Rough figures, taken from calculations and perturbed at random

approximate HSE06 hybrid DFT run on HfO2 [Pca21], N on O's site next to interstitial H finished: binding energy (positive if they attract) (Fermi level at mid-gap) = 0.93 eV
approximate HSE06 hybrid DFT run on alpha-aluminum oxide, v_O–C_Al complex (remark: C_Al–v_O can rearrange into a lower defect) finished: binding energy (positive if they attract) (between neutral defects) = 2.05 eV
approximate HSE06 hybrid DFT run on Si (silicon), Ga_Si–Al_Si complex finished: binding energy (positive if they attract) (between neutral defects) = 1 eV
approximate HSE06 hybrid DFT run on α-quartz silica [P3_221], v_O–B_Si complex finished: binding energy (positive if they attract) (between neutral defects) = 3.07 eV